Estimates for ideal, clean interfaces

1. SrNbO<sub>3</sub>(010)/Zr<sub>3</sub>O(10-11) junction: ML-r2SCAN+rVV10 work of separation 2.45 J/m²
2. Hf(0001)/AlGaN<sub>2</sub>(100) [wurtzite (11-20)] junction: ML-r2SCAN+rVV10 (remark: this method failed a lab check: work of separation) work of separation 3.25 J/m²
3. Nb(110)/Be(0001) junction: ML-r2SCAN+rVV10 work of separation 4.03 J/m²
4. Fm-3m NiO(100) on R-3m CuGaO2(01-12): ML-r2SCAN+rVV10 work of separation 1.85 J/m²
5. Nb<sub>3</sub>Si<sub>2</sub>(110)/HfB<sub>2</sub>(0001) junction: ML-r2SCAN+rVV10 work of separation 4.7 J/m²
6. Cmce Ga(111) on P63/mmc Ru(10-11): ML-r2SCAN+rVV10 work of separation 4.03 J/m²
7. PtGeSe(010)/AgIn<sub>5</sub>Se<sub>8</sub>(001) junction: ML-r2SCAN+rVV10 work of separation 0.46 J/m²
8. Fm-3m Ir(111) on P63/mcm Nb5N6(10-12): ML-r2SCAN+rVV10 work of separation 2.98 J/m²
9. FeAs<sub>2</sub>(010)/SrMnO<sub>3</sub>(110) junction: ML-r2SCAN+rVV10 work of separation 1.27 J/m²
10. Gd<sub>3</sub>BiO<sub>3</sub>(100)/InS(100) junction: ML-r2SCAN+rVV10 work of separation 1.25 J/m²
11. SrNb<sub>4</sub>O<sub>6</sub>(001)/LiO(10-12) junction: ML-r2SCAN+rVV10 (remark: this method failed a lab check: work of separation) work of separation 1.53 J/m²
12. Ca(001) on AlF3(11−20) (rhombohedral trifluoride structure): ML-r2SCAN+rVV10 (remark: this method failed a lab check: a work of adhesion's change between two substrates) work of separation 0.7 J/m²
13. TiO<sub>2</sub>(110) (P4<sub>2</sub>/mnm)/CuInO<sub>2</sub>(01-12) junction: ML-r2SCAN+rVV10 work of separation 0.65 J/m²
14. NdHg(110)/trigonal SiO<sub>2</sub>(10-10) junction: ML-r2SCAN+rVV10 (remark: this method failed a lab check: work of separation) work of separation 2.84 J/m²
15. CrO<sub>2</sub>(110)/CrB<sub>4</sub>(001) junction: ML-r2SCAN+rVV10 work of separation 2.59 J/m²
16. Sr<sub>2</sub>B<sub>2</sub>O<sub>5</sub>(100)/Cs<sub>2</sub>PtC<sub>2</sub>(10-10) junction: ML-r2SCAN+rVV10 work of separation 0.54 J/m²